Within ML-DFT-r2SCAN, a (010) slab of aluminum vanadate (#13) (from the bulk band edges) is found to have an ionization energy of 8.01 eV.

Within ML-r²SCAN with HSE06 band edges, interstitial F in Ba3NbF10 (Cmcm) (remark: further charges may be stable) is found to have an ε(0/-) − E<sub>v</sub> of 1.24 eV.

BiGeTe<sub>3</sub> (#162) was studied in ML-r²SCAN+rVV10, where its isotope-pure κ<sub>ph</sub> at T = 300 K, averaged over directions (BTE, r2SCAN) equals 2.00 W/m-K.

Within ML-r²SCAN+rVV10, H12C15BrClO2 (P-1) is found to have a shear modulus G of 5.2 GPa.

La<sub>4</sub>SSc<sub>5</sub> (#71) was studied in ML-r²SCAN+rVV10, where its estimated E<sub>gap</sub> equals 0.00 eV.

C<sub>3</sub>N<sub>3</sub>Nb<sub>4</sub>Ti<sub>4</sub>Zn<sub>2</sub> (#107) was studied in ML-DFT-r2SCAN, where its plasma energy equals 3.45 eV.

Within an ML model of a dielectric-dependent hybrid with spin–orbit coupling, the KNbO<sub>3</sub>/LaSc<sub>0.5</sub>In<sub>0.5</sub>O<sub>3</sub> heterojunction, strained to PbHfO<sub>3</sub> (001) (remark: this method failed a lab check) is found to have a valence band offset of KNbO<sub>3</sub> with respect to LaSc<sub>0.5</sub>In<sub>0.5</sub>O<sub>3</sub> of 0.40 eV.

Within ML-HSEsol, Cd3Nb2O8 (P-62m) is found to have an estimated E<sub>gap</sub> of 3.97 eV.

amorphous (Al<sub>2</sub>O<sub>3</sub>)<sub>0.242</sub>(TiO<sub>2</sub>)<sub>0.435</sub>(HfO<sub>2</sub>)<sub>0.199</sub>(MgO)<sub>0.124</sub> was studied in ML-DFT-r2SCAN (remark: a learned potential made the glass), where its static relative permittivity equals 16.4.

CaAl2S4 (P21/c) was studied in ML-DFT-r2SCAN, where its isotope-pure κ<sub>ph</sub> at T = 300 K, averaged over directions (BTE, r2SCAN) equals 1.20 W/m-K.

FO<sub>15</sub>Pd<sub>7</sub>Sb (#1) was studied in ML-DFT-HSE06, where its estimated E<sub>gap</sub> equals 0.63 eV.

DyFe2Ge2 (I4/mmm) was studied in ML-DFT-r2SCAN, where its plasma energy equals 3.92 eV.

Within ML-r²SCAN+rVV10 with HSE06 band edges, the Bi(0001)–BaO-terminated BaSnO<sub>3</sub>(001) (cubic perovskite structure) interface is found to have an n-type Schottky barrier of 0.43 eV.

Within ML-DFT-r2SCAN, a Hf<sub>3</sub>Sc gate electrode on a-Al<sub>2</sub>O<sub>3</sub> (remark: a learned potential made the glass) is found to have a work of separation with slabs frozen at the interface geometry of 4.06 J m⁻².

A (010) slab of Pd<sub>4</sub>TiZn<sub>3</sub> (#11) was studied in ML-DFT-r2SCAN, where its surface formation energy equals 1.44 J m⁻².

C<sub>5</sub>Hf<sub>3</sub>Mg<sub>2</sub> (#166) was studied in ML-DFT-r2SCAN, where its ρ(300 K) equals 29.3 μΩ cm.